Rough figures, taken from calculations and perturbed at random

Rh (Fm-3m), Ag on the Rh site paired with a Rh vacancy, fcc
functional: approximate r2SCAN
long-range migration barrier (in all three dimensions): 1.94 eV